The following values are all machine-learning estimates of the named functional's results, rather than calculations or measurements. Some random noise has been added.

For Ga occupying one Ge site sitting between the amorphous Ga2O3 film and the Ge(001) surface (remark: an idealized interface; a learned potential made the glass), estimated r2SCAN gives the minimum segregation energy (interface minus semiconductor interior, at the most favourable site) as 0.0 eV.
Entry for a complex of Co substituting for Sn and the F-on-O substitution at nearest-neighbour separation in rutile SnO2: estimated HSE06 binding energy (energy released when two neutral defects form a neutral pair) = about 2.5 eV.
The estimated r2SCAN separation energy per unit area (after relaxation, impurity kept on the side that minimizes the energy) for Y(0001) on β-YF3-type YF3(010) with an amount of Cr equivalent to 1.20 ML trapped beneath the film (remark: not checked against measurements) is 0.73 J/m².
The overall binding energy for the vacancy-dopant cluster AlNV in Ge (remark: all defects neutral), according to estimated HSE06, is 2.0 eV.
The entry for an interface between TaRh3 and Ge(110) containing the O_i defect (remark: an idealized interface) records the estimated r2SCAN dopant segregation energy (positive if the dopant prefers the semiconductor interior to every interface site) as about -1.0 eV.
Note on one Bi atom in place of a host Sr atom with a single W interstitial as its nearest neighbour in SrTiO3 (I4/mcm) (remark: all defects neutral): binding energy with estimated HSE06 is 1.3 eV.
Entry for the Al3PV cluster in Si (Fd-3m): estimated HSE06 full dissociation energy (cost of separating the cluster into a vacancy and individual dopants, all neutral) = 5.06 eV.
For the neutral-state binding energy of Pt at a site normally held by Ge in the first coordination shell of the Be_Ge substitutional defect in GeO2 (P42/mnm), estimated HSE06 yields 0.8 eV.
For reference, the estimated r2SCAN film-substrate work of separation (including relaxation, with the impurity remaining on the surface where it is more stable) for the Mo(110)/Ta3N5(110) (pseudobrookite structure) interface with Zr at 2.7 atoms per nm² (remark: not checked against measurements) is 2.1 J/m².
For a pair of adjacent defects in C (Fd-3m) comprising substitutional Si on the C site and the vanadium interstitial, the pair dissociation energy (energy needed to split the neutral pair into isolated neutral defects) at the estimated HSE06 level of theory is 1.4 eV.
Here the relaxed interfacial work of separation for the interface between CuZn(110) and Mg-ended KMgF3(001) (cubic perovskite structure) containing an amount of F equivalent to 0.81 ML (remark: not checked against measurements) is given by estimated r2SCAN as 0.4 J/m².
In the estimated r2SCAN description of the Gd3Si5/Ge(001) interface with Sb at a site normally held by Ge (remark: an idealized interface), the interface segregation energy is -2.1 eV.
